Estimated by a model fitted to DFT

ML-HSE06 hybrid DFT run on 4H-SiC (P63mc), complex of a hydrogen-for-carbon substitution and a nitrogen-for-carbon substitution finished: binding energy Eb (H_C^• + N_C^• → (H_C–N_C)^••, > 0 is attractive) = -0.33 eV
surrogate HSE06 hybrid DFT run on ZnSe, complex of a carbon-for-selenium substitution and a lithium-for-zinc substitution finished: binding energy Eb (neutral defects, > 0 is attractive) = 0.47 eV